{"formula": "Sc6Se2S", "sg": "P21/c", "xc": "ML-HSE06", "predicted energy band gap [eV]": 0.0}
{"formula": "Pt2IrO6", "sg": "Pbcn", "xc": "ML-HSE06", "predicted energy band gap [eV]": 0.7}
{"formula": "SrRhF6", "sg": "R-3m", "xc": "ML-HSE06", "predicted energy band gap [eV]": 2.1}
{"formula": "Rb6Mg2ZrH8Cl6", "sg": "Ama2", "xc": "ML-HSE06", "predicted energy band gap [eV]": 4.3}